Estimates for ideal, clean interfaces

Formula & Theory & Remark & Work per unit area to separate the interface into two free surfaces [J m-2] \\
\hline
Im-3m Mo(100) on I4/mcm RbN3(101) & ML-predicted r2SCAN+rVV10 & this method failed a lab check: work of separation & 0.74 \\
RuTe₂(110) covered by FeAl₆(100) & ML-predicted r2SCAN+rVV10 & this method failed a lab check: work of separation & 1.92 \\
ZnV₂O₆(001) covered by MgSiN₂(100) & ML-predicted r2SCAN+rVV10 & - & 2.05 \\
SmRh(110) covered by TaC(100) & ML-predicted r2SCAN+rVV10 & - & 2.56 \\